Surrogate-model predictions

## SrTl(110)/TaO2(110)
ML-estimated r2SCAN+rVV10 results
interface separation energy: 1.53 J/m2

## MoSi2(110)/CaO2H2(0001)
ML-estimated r2SCAN+rVV10 results
remark: this method failed a lab check: work of separation
interface separation energy: 0.51 J/m2

## bcc W(110)/PbSb2O6(10-11)
ML-estimated r2SCAN+rVV10 results
remark: this method failed a lab check: work of separation
interface separation energy: 2.66 J/m2

## Hf2Ge(112)/Ho(0001)
ML-estimated r2SCAN+rVV10 results
interface separation energy: 3.07 J/m2